{"compound": "Ni5Rh10Au3(0001)", "space_group": "P-3m1", "method": "ML-r2SCAN", "adsorption energy of O by r2SCAN [eV]": 2.81}
{"compound": "Na4Nb2S11(100)", "space_group": "C2", "method": "an ML model of the study of adsorption in HSE06+D4 (starting from r²SCAN's structures)", "adsorption energy of OH by HSE06+D4 [eV]": 0.89}
{"compound": "Ti3UO(130)", "space_group": "Cmcm", "method": "ML-r2SCAN", "adsorption energy of F by r2SCAN [eV]": -2.86}
{"compound": "HfNb3S6(10-11)", "space_group": "P6322", "method": "an ML model of the study of adsorption in HSE06+D4 (starting from r²SCAN's structures)", "adsorption energy of O by HSE06+D4 [eV]": -1.62}
{"compound": "Ti4In3Nb(10-1)", "space_group": "P21/m", "method": "ML-RPBE", "adsorption energy of N by RPBE [eV]": -2.06}
{"compound": "ZrAl4Ge4", "space_group": "P-3m1", "system": "(0001) surface", "method": "an ML model of the study of adsorption in HSE06+D4 (starting from r²SCAN's structures)", "adsorption energy of S by HSE06+D4 [eV]": -0.72}
{"compound": "BaNiAg", "space_group": "Cmcm", "system": "(130) surface", "method": "ML-RPBE", "adsorption energy of H by RPBE [eV]": -0.45}
{"compound": "Magnéli phase Ti7O13(102)", "method": "ML-RPBE", "adsorption energy of CO by RPBE [eV]": -0.39}
{"compound": "ThMg3", "space_group": "Pm-3m", "system": "(111) surface", "method": "ML-RPBE", "adsorption energy of H by RPBE [eV]": -0.57}
{"compound": "Mg3Pd2Al(111)", "space_group": "Fd-3m", "method": "ML-RPBE", "adsorption energy of CH3 by RPBE [eV]": 0.58}
{"compound": "Co2ZnB2(103)", "space_group": "I4/mmm", "method": "an ML model of the study of adsorption in HSE06+D4 (starting from r²SCAN's structures)", "adsorption energy of H by HSE06+D4 [eV]": -0.63}
{"compound": "YPdIn4(130)", "space_group": "Cmcm", "method": "an ML model of the study of adsorption in HSE06 (starting from r²SCAN's structures)", "adsorption energy of N by HSE06 [eV]": -0.32}
{"compound": "NbMo4Si3(001)", "space_group": "I4/mcm", "method": "ML-RPBE", "adsorption energy of O by RPBE [eV]": -1.20}
{"compound": "AgGe2Te3", "space_group": "Immm", "system": "(110) surface", "method": "ML-BEEF-vdW, on RPBE's structures", "adsorption energy of O by BEEF-vdW [eV]": 1.08}
{"compound": "Rh7Bi4O4(001)", "space_group": "C2/m", "method": "ML-BEEF-vdW, on RPBE's structures", "adsorption energy of H by BEEF-vdW [eV]": -0.18}
{"compound": "FeRe4Ni7", "space_group": "P-1", "system": "(001) surface", "method": "an ML model of the study of adsorption in HSE06 (starting from r²SCAN's structures)", "adsorption energy of NH3 by HSE06 [eV]": -1.16}
{"compound": "LiPdGaO4(011)", "space_group": "Imma", "method": "ML-r2SCAN", "adsorption energy of N by r2SCAN [eV]": 1.74}
{"compound": "VMnB3", "space_group": "Cmcm", "system": "(112) surface", "method": "ML-RPBE", "adsorption energy of H by RPBE [eV]": -0.44}
{"compound": "GdMgRuB6(001)", "space_group": "Pmma", "method": "an ML model of the study of adsorption in HSE06 (starting from r²SCAN's structures)", "adsorption energy of O by HSE06 [eV]": -1.79}
{"compound": "FeRuLaAl", "space_group": "F-43m", "system": "(110) surface", "method": "ML-RPBE", "adsorption energy of C by RPBE [eV]": 1.57}
{"compound": "MoGa2(010)", "space_group": "Cmmm", "method": "ML-r2SCAN", "adsorption energy of O by r2SCAN [eV]": -0.09}
{"compound": "Ca3Mg4Sn4(121)", "space_group": "Immm", "method": "ML-RPBE", "adsorption energy of N by RPBE [eV]": -0.05}
{"compound": "Y5CoRh4(211)", "space_group": "P42/mmc", "method": "an ML model of the study of adsorption in HSE06 (starting from r²SCAN's structures)", "adsorption energy of H by HSE06 [eV]": -1.02}
{"compound": "Re2Co3Si(010)", "space_group": "Cmmm", "method": "an ML model of the study of adsorption in HSE06+D4 (starting from r²SCAN's structures)", "adsorption energy of H by HSE06+D4 [eV]": -0.80}
{"compound": "Na3SbTeSe3(101)", "space_group": "P1", "method": "an ML model of the study of adsorption in HSE06+D4 (starting from r²SCAN+rVV10's structures)", "adsorption energy of S by HSE06+D4 [eV]": 0.20}
{"compound": "ScInS3(010)", "space_group": "Cmc21", "method": "ML-RPBE", "adsorption energy of OH by RPBE [eV]": 1.58}
{"compound": "Al8NiMo7W8(010)", "space_group": "Cmcm", "method": "an ML model of the study of adsorption in HSE06+D4 (starting from r²SCAN's structures)", "adsorption energy of COOH by HSE06+D4 [eV]": -2.14}
{"compound": "NaSb5Te8(001)", "space_group": "P2/m", "method": "ML-RPBE", "adsorption energy of CH3 by RPBE [eV]": 1.59}
{"compound": "Sr2MgTeO6(111)", "space_group": "Fm-3m", "method": "an ML model of the study of adsorption in HSE06+D4 (starting from r²SCAN's structures)", "adsorption energy of H by HSE06+D4 [eV]": 0.24}
{"compound": "PdPt2(001)", "space_group": "Cmcm", "method": "ML-RPBE", "adsorption energy of H by RPBE [eV]": -0.40}
{"compound": "Ba4AgAu3(10-1)", "space_group": "Pm", "method": "ML-RPBE", "adsorption energy of SH by RPBE [eV]": -1.66}
{"compound": "Ca4NiAuN(001)", "space_group": "Ama2", "method": "ML-RPBE", "adsorption energy of Cl by RPBE [eV]": -2.68}